CrHfSbO6 in P42nm, #102 by ML-r2SCAN+U shifted to the HSE06 gap => efficiency of an ideal solar cell 0.5 μm thick by direct absorption 0.0 %
CsCr5O8 in Pc, #7 by ML-r2SCAN+U => electron mass (along c) 5.7 m_e